Learned estimates of DFT results for possibly hypothetical materials (not simulated directly)

* Gd2Ir2Ag [Cmmm], (010) surface: an ML model of the study of adsorption in HSE06 (starting from r2SCAN's structures) energy of oxygen adsorption with the Heyd–Scuseria–Ernzerhof (HSE06) functional -1.3 eV
* RhSbO4 [Imma], (010) face: ML-r2SCAN oxygen adsorption energy calculated with the r²SCAN functional 2.3 eV
* Pd8AsTe7 [R3m], (11-20) face: an ML model of the study of adsorption in HSE06+D4 (starting from r2SCAN's structures) HSE06+D4 adsorption energy of hydrogen -0.1 eV
* Nb3Co3C [Fd-3m], (111) surface: ML-RPBE E_ads(H) from RPBE -0.8 eV
* Mg18Sn4Sb3Ir2 [P-3m1], (11-20) face: ML-r2SCAN oxygen adsorption energy calculated with the r²SCAN functional -1.9 eV
* Mn3B [Cmcm], (021) face: an ML model of the study of adsorption in HSE06+D4 (starting from r2SCAN's structures) HSE06+D4 adsorption energy of hydrogen -0.9 eV
* KNpO3 [Pm-3m], (210) face: an ML model of the study of adsorption in HSE06 (starting from r2SCAN's structures) energy of hydrogen adsorption with the Heyd–Scuseria–Ernzerhof (HSE06) functional -0.6 eV
* Ag3In [Pmmn], (103) face: ML-r2SCAN ΔE_ads(CO) at the r²SCAN level -0.3 eV
* CaTi2Cu4As4 [C2/m], (110) face: ML-RPBE RPBE adsorption energy of OH -1.0 eV
* V2BSiAs2 [P21/m], (10-2) surface: an ML model of the study of adsorption in HSE06+D4 (starting from r2SCAN's structures) HSE06-D4 adsorption energy of CO -1.5 eV
* RhPtBi2 [Pm], (310) surface: ML-RPBE E_ads(N) from RPBE 1.5 eV
* VFe4Ge2 [Pnnm], (110) face: ML-r2SCAN ΔE_ads(HCOO) at the r²SCAN level -2.3 eV
* Hf3TiC4 [Pm-3m], (100) surface: ML-r2SCAN oxygen adsorption energy calculated with the r²SCAN functional -0.3 eV
* YP (yttrium phosphide) [Fm-3m], (210) face: ML-RPBE E_ads(N) from RPBE 0.7 eV
* Hf4C3N [R-3m], (01-18) face: an ML model of the study of adsorption in HSE06 (starting from r2SCAN's structures) energy of hydrogen adsorption with the Heyd–Scuseria–Ernzerhof (HSE06) functional -0.3 eV
* C14H13N5OZn [P-1], (001) face: an ML model of the study of adsorption in HSE06+D4 (starting from r2SCAN+rVV10's structures) HSE06-D4 adsorption energy of CO -0.2 eV